Approximate values: calculated results with some random noise added.

Checked the approximate PBE0 complex binding energy (positive = bound) for $\mathrm{S_{O}}^{+}$ + $\mathrm{S_{O}}^{+}$ ⇌ ($\mathrm{S_{O}}$-$\mathrm{S_{O}}$)$^{2+}$ for S on O's site next to S on O's site in α-quartz SiO2 (P3221) and got about 1.02 eV.
The transfer energy from bulk Si to bulk GaP for the Na interstitial at the interface between GaP and the Si(001) substrate (1.69×10¹⁴ per cm²), according to approximate DFT (r2SCAN), is about 0.3 eV.
With approximate DFT (r2SCAN), the barrier to migration in the [0 0 1] direction for $\mathrm{As_{i}}$ diffusion in rutile titania (P4$_2$/mnm, net charge +5) (remark: The test that the top is a first-order saddle didn't settle) is about 0.86 eV.
For Mg(OH)2 on PbFI (remark: this method failed a lab check: barrier for holes), the valence band offset of PbFI with respect to Mg(OH)$_2$ at the approximate r2SCAN+rVV10 with HSE06 band edges level of theory is -1.47 eV.
We report the approximate PBE0 (-/2-) double acceptor level above the valence band for a complex of a C-for-O substitution and a N-for-O substitution in α-aluminium oxide (R-3c) as about 6.04 eV.
Approximate r2SCAN (VASP, relaxed, force limit: 0.015, k points: 4, spin orbit: False) | substitutional Sb on Si site 1 of plane 4, with 4 Si nearest neighbors, in sample 1 of an amorphous Pt$_{0.50}$Si$_{0.50}$ contact to Si | change in electron Schottky barrier height | -1.1 eV
The approximate r2SCAN with HSE06 band edges value of the n-type SBH for the interface between Re and SiGe (110) is about 0.63 eV.
At the approximate r2SCAN+rVV10 with HSE06 band edges level, the valence band offset of RbI with respect to AlInN$_2$ for the Fm-3m RbI (100)/Pmc2$_1$ AlInN$_2$ (010) [wurtzite (10-10)] heterointerface is about -1.5 eV.
